Estimates from a network trained on simulations for known or invented materials.

[ML-r²SCAN+rVV10] monoclinic Hf10H11PO2 (P2_1, monoclinic): bulk modulus B = 158 GPa
[ML-PBEsol] tetragonal CoMg23Cd8Te32 (P-42m, tetragonal): bulk modulus B = 37 GPa
[ML-r2SCAN] orthorhombic LaCaSi (Pnma, orthorhombic): bulk modulus B = 44 GPa
[ML-r2SCAN] tetragonal TcW8Si (P4/nmm, tetragonal): bulk modulus B = 308 GPa
[ML-r2SCAN] monoclinic SnSc2Pt8 (C2/m, monoclinic): bulk modulus B = 201 GPa
[ML-r2SCAN] Y5Ta6Nb4N5O25 (R-3): bulk modulus B = 192 GPa
[ML-r2SCAN] tetragonal Pd3ScSi (P4mm, tetragonal): bulk modulus B = 151 GPa
[ML-r2SCAN] orthorhombic GaSrNaO3 (Pna2_1, orthorhombic): bulk modulus B = 78 GPa
[ML-r²SCAN+U] rhombohedral PdNi3Ca3O8 (R-3m, rhombohedral): bulk modulus B = 139 GPa
[ML-r2SCAN] cubic Cu7Ti4Ge6 (Im-3m, cubic): bulk modulus B = 141 GPa
[ML-r2SCAN] cubic Pd2DySi (Fm-3m, cubic): bulk modulus B = 131 GPa
[ML-r²SCAN+rVV10] trigonal BiSnCaBa11ClO14 (P3, trigonal): bulk modulus B = 62 GPa
[ML-r2SCAN] monoclinic Sn4CoAl2Mn2 (C2/m, monoclinic): bulk modulus B = 69 GPa
[ML-r2SCAN] Ta3Ti24Ga10N10 (I4): bulk modulus B = 174 GPa
[ML-r2SCAN] Bi2HgO4 (P-3m1): bulk modulus B = 45 GPa
[ML-r²SCAN+rVV10] cubic ordered GaAs0.25P0.75 (P-43m, cubic): bulk modulus B = 86 GPa